{"compound": "Fe3Sn intermetallic", "space_group": "Pm-3m, no. 221", "system": "(211) surface", "method": "ML-r²SCAN", "electron work function [eV]": 4.31}
{"compound": "Ba3Zn4Sn2 intermetallic", "space_group": "C2/m, no. 12", "method": "ML-r²SCAN", "bare plasma frequency ωpl [eV]": 2.31}
{"compound": "NiSi4 (nickel silicide)", "space_group": "Pnnm, no. 58", "method": "ML-r²SCAN", "αV/3 at 300 K [×10⁻⁶ K⁻¹]": 8.6}
{"compound": "PtSb contact on In2AsP(001)", "method": "ML-r2SCAN with HSE06 band edges", "remark": "this method failed a lab check", "n-type barrier height [eV]": 0.05}
{"compound": "CdS1−xSex (x = 0.3125)–InAs1−xPx (x = 0.375) heterointerface on In0.1875Al0.8125As0.0625P0.9375(001)", "method": "ML-HSE06+SOC", "remark": "this method failed a lab check", "valence band offset ΔEv (positive if lower in InAs0.625P0.375) [eV]": -1.15}
{"compound": "Zr5Ru4Ir", "space_group": "P4/mmm", "method": "ML-r²SCAN", "formation energy per atom [eV per atom]": -0.75}
{"compound": "AuCu3 on GaAs(001)", "method": "ML-r²SCAN", "specific interfacial energy [J/m^2]": 0.96}
{"compound": "Bi2MgTe4 (bismuth magnesium telluride)", "space_group": "R-3m, no. 166", "system": "(10-11) surface", "method": "ML-r²SCAN", "valence band maximum below the vacuum level [eV]": 5.18}